# A fitted model's guesses for known or invented materials (not first-principles results)

formula & symmetry & theory & electron effective mass along c [m0] \\
\hline
SrLa2Ta2O9 & Cmc21 & ML-r²SCAN+rVV10 & 1.35 \\
Bi$_{2}$Si$_{4}$O$_{11}$ & P4$_{2}$/m, no. 84 & ML-r²SCAN & 1.12 \\
Nd$_{3}$MnGaO$_{7}$ & P6$_{3}$, no. 173 & ML-r²SCAN & 0.46 \\
LiCdSBr & P3m1 & ML-r²SCAN+rVV10 & 0.35 \\
CsSrF$_{3}$ & R3c, no. 161 & ML-r²SCAN & 0.48 \\
Cs2Hg(BrO3)2(NO3)2 & Pnnm & ML-r²SCAN & 2.46 \\
Ta$_{6}$Mn$_{5}$V$_{3}$O$_{18}$ & I$\bar{4}$, no. 82 & ML-r²SCAN+U & 2.17 \\
KCrSnSe$_{3}$ & Pnma, no. 62 & ML-r²SCAN & 2.13 \\
K$_{3}$TlInAg$_{3}$Cl$_{12}$ & P$\bar{1}$, no. 2 & ML-r²SCAN & 0.84 \\
NaZnAs & P4/nmm, no. 129 & ML-r²SCAN & 1.01 \\
Cs$_{2}$C$_{2}$Te & R$\bar{3}$m, no. 166 & ML-r²SCAN+rVV10 & 0.75 \\
Ba$_{3}$ZrPd$_{2}$O$_{9}$ & P6$_{3}$/mmc, no. 194 & ML-r²SCAN+U & 5.5 \\